Compound & Functional & Remark & n-SBH [eV] \\
\hline
MoNi$_{4}$ contact to silicon(111), with Y segregation & ML-r2SCAN with HSE06 band edges & this method failed a lab check & 0.4 \\